interface of La0.5Bi0.5Al0.75Sc0.25O3 with PbHfO3, (001) orientation, at the in-plane lattice constant of K0.5Na0.5TaO3 by an ML model of a dielectric-dependent hybrid + SOC (remark: this method failed a lab check) => electron barrier from the first layer into the second -0.65 eV
interface of LaY0.5Al0.5O3 with PbHfO3, (001) orientation, at the in-plane lattice constant of LaInO3 by an ML model of a dielectric-dependent hybrid + SOC (remark: this method failed a lab check) => electron barrier from the first layer into the second -2.38 eV
interface of β-Al0.5In0.25Ga1.25O3 with β-Al1.25In0.5Ga0.25O3, (010) orientation, at the in-plane lattice constant of β-AlIn0.25Ga0.75O3 by an ML model of a dielectric-dependent hybrid + SOC (remark: this method failed a lab check) => electron barrier from the first layer into the second 0.16 eV
interface of YLuO3 with Ag0.5K0.5NbO3, (001) orientation, at the in-plane lattice constant of Sr0.5Pb0.5TiO3 by an ML model of a dielectric-dependent hybrid + SOC (remark: this method failed a lab check) => electron barrier from the first layer into the second -3.78 eV
Sr0.5Pb0.5TiO3/KTa0.5Nb0.5O3 on Ca0.5Pb0.5Zr0.5Ge0.5O3(001) by an ML model of a dielectric-dependent hybrid + SOC (remark: this method failed a lab check) => electron barrier from the first layer into the second -0.35 eV
interface of β-AlGaO3 with β-Ga0.5Al1.5O3, (001) orientation, at the in-plane lattice constant of β-In0.25Ga1.75O3 by an ML model of a dielectric-dependent hybrid + SOC (remark: this method failed a lab check) => electron barrier from the first layer into the second 0.35 eV
interface of SrSnO3 with SrTi0.75Zr0.25O3, (001) orientation, at the in-plane lattice constant of NdGaO3 by an ML model of a dielectric-dependent hybrid + SOC (remark: this method failed a lab check) => electron barrier from the first layer into the second -0.31 eV
interface of Na0.5K0.5SbO3 with LaSc0.75Al0.25O3, (001) orientation, at the in-plane lattice constant of NdGaO3 by an ML model of a dielectric-dependent hybrid + SOC (remark: this method failed a lab check) => electron barrier from the first layer into the second 3.95 eV
interface of Y0.5La0.5ScO3 with Sr0.5Ba0.5TiO3, (001) orientation, at the in-plane lattice constant of SrTiO3 by an ML model of a dielectric-dependent hybrid + SOC (remark: this method failed a lab check) => electron barrier from the first layer into the second -2.85 eV
interface of K0.5Na0.5Ta0.5Sb0.5O3 with PbSnO3, (001) orientation, at the in-plane lattice constant of SrZr0.75Sn0.25O3 by an ML model of a dielectric-dependent hybrid + SOC (remark: this method failed a lab check) => electron barrier from the first layer into the second -0.69 eV
LaAlO3/LaScO3 on Ba0.5Ca0.5SnO3(001) by an ML model of a dielectric-dependent hybrid + SOC (remark: this method failed a lab check) => electron barrier from the first layer into the second 0.88 eV
Ba0.5Sr0.5ZrO3/YGa0.25Lu0.75O3 on SrZrO3(001) by an ML model of a dielectric-dependent hybrid + SOC (remark: this method failed a lab check) => electron barrier from the first layer into the second 1.04 eV
interface of PbZrO3 with LaYO3, (001) orientation, at the in-plane lattice constant of BaHf0.75Sn0.25O3 by an ML model of a dielectric-dependent hybrid + SOC (remark: this method failed a lab check) => electron barrier from the first layer into the second 2.76 eV
interface of β-Al0.25In0.25Ga1.5O3 with β-Ga0.75Al1.25O3, (010) orientation, at the in-plane lattice constant of β-Ga2O3 by an ML model of a dielectric-dependent hybrid + SOC (remark: this method failed a lab check) => electron barrier from the first layer into the second 1.29 eV
interface of BaTi0.25Zr0.75O3 with Y0.5La0.5ScO3, (001) orientation, at the in-plane lattice constant of BaSn0.5Ti0.5O3 by an ML model of a dielectric-dependent hybrid + SOC (remark: this method failed a lab check) => electron barrier from the first layer into the second 2.04 eV
interface of β-AlGa0.75In0.25O3 with β-AlGa0.5In0.5O3, (001) orientation, at the in-plane lattice constant of β-AlGaO3 by an ML model of a dielectric-dependent hybrid + SOC (remark: this method failed a lab check) => electron barrier from the first layer into the second -0.49 eV
interface of β-In0.25Al0.75GaO3 with β-Al1.25In0.25Ga0.5O3, (010) orientation, at the in-plane lattice constant of β-Ga2O3 by an ML model of a dielectric-dependent hybrid + SOC (remark: this method failed a lab check) => electron barrier from the first layer into the second 0.23 eV
β-Lu2O3/β-Al1.5In0.5O3 on β-Al1.5In0.25Ga0.25O3(010) by an ML model of a dielectric-dependent hybrid + SOC (remark: this method failed a lab check) => electron barrier from the first layer into the second -0.85 eV
interface of BaTi0.5Hf0.5O3 with KNbO3, (001) orientation, at the in-plane lattice constant of AgNbO3 by an ML model of a dielectric-dependent hybrid + SOC (remark: this method failed a lab check) => electron barrier from the first layer into the second -1.33 eV
interface of KSbO3 with AgTaO3, (001) orientation, at the in-plane lattice constant of Sr0.5Ca0.5TiO3 by an ML model of a dielectric-dependent hybrid + SOC (remark: this method failed a lab check) => electron barrier from the first layer into the second 2.67 eV
LaAl0.5In0.5O3/Na0.5Ag0.5Nb0.25Sb0.75O3 on SrSnO3(001) by an ML model of a dielectric-dependent hybrid + SOC (remark: this method failed a lab check) => electron barrier from the first layer into the second -3.22 eV
interface of NaTaO3 with Sr0.5Ba0.5TiO3, (001) orientation, at the in-plane lattice constant of NaTa0.5Nb0.5O3 by an ML model of a dielectric-dependent hybrid + SOC (remark: this method failed a lab check) => electron barrier from the first layer into the second -0.47 eV
interface of Sr0.5Ba0.5ZrO3 with PbSnO3, (001) orientation, at the in-plane lattice constant of Ba0.5Pb0.5SnO3 by an ML model of a dielectric-dependent hybrid + SOC (remark: this method failed a lab check) => electron barrier from the first layer into the second -1.65 eV
BaHf0.5Ti0.5O3/LaLu0.75Y0.25O3 on Ba0.5Pb0.5Hf0.5Ti0.5O3(001) by an ML model of a dielectric-dependent hybrid + SOC (remark: this method failed a lab check) => electron barrier from the first layer into the second 2.82 eV
interface of β-Al0.5In0.25Ga1.25O3 with β-Ga1.5In0.5O3, (001) orientation, at the in-plane lattice constant of β-AlIn0.25Ga0.75O3 by an ML model of a dielectric-dependent hybrid + SOC (remark: this method failed a lab check) => electron barrier from the first layer into the second -0.55 eV
interface of Pb0.5Sr0.5TiO3 with AgTaO3, (001) orientation, at the in-plane lattice constant of Sr0.5Ca0.5HfO3 by an ML model of a dielectric-dependent hybrid + SOC (remark: this method failed a lab check) => electron barrier from the first layer into the second 0.26 eV
interface of PbTiO3 with BaTi0.75Hf0.25O3, (001) orientation, at the in-plane lattice constant of KTaO3 by an ML model of a dielectric-dependent hybrid + SOC (remark: this method failed a lab check) => electron barrier from the first layer into the second -0.03 eV
interface of PbHfO3 with KNbO3, (001) orientation, at the in-plane lattice constant of PbZrO3 by an ML model of a dielectric-dependent hybrid + SOC (remark: this method failed a lab check) => electron barrier from the first layer into the second -1.22 eV
interface of BaTiO3 with BaSn0.25Hf0.75O3, (001) orientation, at the in-plane lattice constant of NaSbO3 by an ML model of a dielectric-dependent hybrid + SOC (remark: this method failed a lab check) => electron barrier from the first layer into the second 2.27 eV
NaTa0.25Sb0.75O3/La0.5Y0.5ScO3 on NaSbO3(001) by an ML model of a dielectric-dependent hybrid + SOC (remark: this method failed a lab check) => electron barrier from the first layer into the second 2.49 eV
interface of β-Al0.5In0.25Ga1.25O3 with β-AlGa0.75In0.25O3, (001) orientation, at the in-plane lattice constant of β-Al0.75Ga1.25O3 by an ML model of a dielectric-dependent hybrid + SOC (remark: this method failed a lab check) => electron barrier from the first layer into the second 0.36 eV
interface of KNb0.25Ta0.75O3 with KSb0.25Ta0.75O3, (001) orientation, at the in-plane lattice constant of LaAl0.25In0.75O3 by an ML model of a dielectric-dependent hybrid + SOC (remark: this method failed a lab check) => electron barrier from the first layer into the second 0.34 eV